Machine-learning estimates, not calculations

| Compound | Symmetry | System | Method | Result |
|---|---|---|---|---|
| 2H-WS2 | P63/mmc | complex of Ti occupying one W site and the Ta-on-W substitution at nearest-neighbour separation | ML-estimated HSE06 | pair binding energy for a Fermi level at mid-gap -0.69 eV |
| bixbyite In2O3 | - | Be on the In site paired with Ca at an In site | ML-predicted HSE06 | pair binding energy for a Fermi level at mid-gap 0.5 eV |
| bulk hexagonal BN | - | nearest-neighbour pair of the Sn-on-B substitution and a single Si atom replacing B | surrogate HSE06 | complex binding energy for total charge 0 1.59 eV |
| 4H-SiC | - | Sn on Si's site next to interstitial Fe | ML-HSE06 | binding energy of the complex formed via Sn_Si(0) + Fe_i(0) → Sn_Si–Fe_i(0) 0.07 eV |